Properties predicted by machine learning for known or invented materials (not calculations).

According to ML-r2SCAN and r2SCAN+rVV10, NaPrTe₂ (R-3m) has a high-frequency dielectric constant of 6.8.